Q: What does ML-r2SCAN give for AlBa2O5Y (Ima2)?
A: The intensity of the strongest IR band is 906 km/mol.

Q: What does ML-r2SCAN give for C24H30N2O6 (P1)?
A: The intensity of the strongest IR band is 1353 km/mol.

Q: What does ML-r²SCAN and HSE06 give for Ho2Mn4O11TiZn2 (R3)?
A: The intensity of the strongest IR band is 3595 km/mol.

Q: What does ML-r²SCAN+rVV10 and HSE06 give for TaH20C24O7 (C2/m)?
A: The intensity of the strongest IR band is 2281 km/mol.

Task: estimate the ML-r2SCAN result for GeIrTe (Pbca).
Answer: intensity of the strongest IR band 176 km/mol

Q: What does ML-r²SCAN+rVV10 and r²SCAN give for AgAl5Te4Se4 (P-42m)?
A: The intensity of the strongest IR band is 1703 km/mol.

Q: What does ML-r2SCAN give for BaGeMgO9V2 (Pnma)?
A: The intensity of the strongest IR band is 1713 km/mol.

Q: What does ML-r²SCAN+U and HSE06 give for CaY2SnO6 (R3)?
A: The intensity of the strongest IR band is 2287 km/mol.

Q: What does ML-r2SCAN give for C8H4KNO2 (P2_1/c)?
A: The intensity of the strongest IR band is 1047 km/mol.

Q: What does ML-r2SCAN give for Sr6Te2WO12 (P-1)?
A: The intensity of the strongest IR band is 2245 km/mol.

Q: What does ML-r2SCAN give for Ba2CaO6W (Cm)?
A: The intensity of the strongest IR band is 1541 km/mol.

Q: What does ML-r2SCAN give for Al3KN4Na2 (I4/mmm)?
A: The intensity of the strongest IR band is 2745 km/mol.

Task: estimate the ML-r²SCAN+U and HSE06 result for ClLuMnO6Se2 (P-1).
Answer: intensity of the strongest IR band 1246 km/mol

Task: estimate the ML-r2SCAN result for Ni2O4Ti (P4_2/mbc).
Answer: intensity of the strongest IR band 1953 km/mol

Task: estimate the ML-r²SCAN+rVV10 and r²SCAN result for NaRb2S4V (Fddd).
Answer: intensity of the strongest IR band 592 km/mol

Task: estimate the ML-r²SCAN+rVV10 and r²SCAN result for BaAg2GeTeS3 (Cm).
Answer: intensity of the strongest IR band 419 km/mol